Task: estimate the ML-r²SCAN result for trigonal Ni2 P2 Sc1 (P-3m1).
Answer: estimated band gap 0.00 eV

Q: What does ML-r2SCAN+rVV10 give for amorphous As66Mg14Te20 (remark: a learned potential made the glass)?
A: The dens. is 4.80 g/cm^3.

Q: What does ML-r2SCAN+rVV10 give for a neutral In vacancy in In2Ta3Cl9 (C2/m) (In-rich)?
A: The formation energy E_f is 0.49 eV.

Q: What does ML-r²SCAN give for the (0001) rhombohedral Ag6 Nb1 V2 surface (R3m)?
A: The surface energy γ is 0.95 J m⁻².

Task: estimate the ML-r2SCAN+rVV10 result for the cubic TaIr3(110)/orthorhombic Cu3Ge(001) interface (remark: this method failed a lab check).
Answer: work of separation 4.00 J m⁻²

Task: estimate the ML-r2SCAN+rVV10 with HSE06 band edges result for an α2-Ti3Al(20-21)/α-AlAsO4(0001) Schottky contact (remark: this method failed a lab check).
Answer: n-type Schottky barrier height 0.80 eV

Q: What does ML-r²SCAN give for amorphous Ge56Se36Te8 (remark: a learned potential made the glass)?
A: The static dielectric constant is 23.4.

Task: estimate the ML-r²SCAN result for orthorhombic Al4 C1 O1 (Imma).
Answer: shear modulus 75 GPa